Estimated by a model fitted to DFT

Crystal  Case  Method  Pair binding energy (isolated defects minus complex) for Fermi level at the valence band maximum [eV]
CuAu-I ordered GaInAs2  F_i-Sc_Ga complex, ordered arrangement of the alloy atoms  surrogate HSE06  0.32